a (010)-oriented orthorhombic AgAl3Sb2Te2 surface (Pmc2_1) was studied in ML-r²SCAN, where its valence band maximum below the vacuum level equals 4.99 eV.

a (103)-oriented tetragonal AgLaSnSiP4 surface (I-4) was studied in ML-r²SCAN, where its surface energy equals 0.73 J m⁻².

V(NO3)(SO4) (P21/m) was studied in ML-r2SCAN+U+rVV10, where its E_f equals -1.41 eV per atom.

Within ML-r2SCAN+U, the (10-13) surface of BaMg2F6 (P-31m) (from the bulk band edges) is found to have a valence band maximum below the vacuum level of 9.02 eV.

The (116) surface of Ni3PdZn4 (I4/mmm) was studied in an ML model of the study of adsorption in HSE06 (starting from r2SCAN's structures), where its E_ads(O) from HSE06 equals 0.52 eV.

Sn(100) on SrHfO3(001) (orthorhombic perovskite structure) was studied in ML-r2SCAN+rVV10 (remark: this method failed a lab check), where its work of separation equals 0.83 J m⁻².

Within an ML model of a dielectric-dependent hybrid + spin-orbit coupling, Y0.5Bi0.5ScO3/KTaO3 on SrTiO3(001) (remark: this method failed a lab check) is found to have a conduction band discontinuity ΔEc (positive if higher in KTaO3) of -1.50 eV.

Within ML-r2SCAN+rVV10 on a learned potential's paths, Mg migration by the vacancy mechanism in MgAs2F12 (P-1) (charge: 2, path: the easiest) is found to have a migration barrier of 1.75 eV.

cubic Li2SrCl4 (Fd-3m) was studied in ML-r2SCAN+rVV10, where its E_f equals -2.35 eV per atom.

Within ML-r2SCAN+rVV10, the Cd (0001)/ML ZrSe2 contact is found to have an unrelaxed W_sep of 0.58 J m⁻².

Within ML-r²SCAN, rhombohedral MgScGaO4 (R3m) is found to have a hole mass of 3.16 m0.

Within ML-r2SCAN+rVV10, a (001)-oriented monoclinic RhPtBi4 surface (P2_1/c) is found to have an electron work function of 4.34 eV.